Output of a DFT surrogate.

| Crystal | Theory | Remark | Vth shift [V] |
|---|---|---|---|
| amorphous SiO2/HfO2 with an oxide layer of 50% Ba and 50% V | ML-r2SCAN meta-GGA | a learned potential made the glass; this method failed a lab check; the HfO2 is largely crystalline | -0.775 |
| amorphous SiO₂/HfO₂ with a mixed-oxide dipole layer (75% Gd, 25% Sc) | ML-r2SCAN meta-GGA | a learned potential made the glass; this method failed a lab check; the HfO2 is largely crystalline | -0.380 |
| amorphous SiO₂/HfO₂ with a mixed-oxide dipole layer (75% Al, 25% Pb) | ML-r2SCAN meta-GGA | a learned potential made the glass; this method failed a lab check; the HfO2 is largely crystalline | -0.209 |
| amorphous SiO₂/HfO₂ with a mixed-oxide dipole layer (75% Tm, 25% Nb) | ML-r2SCAN meta-GGA | a learned potential made the glass; this method failed a lab check; the HfO2 is largely crystalline | -0.137 |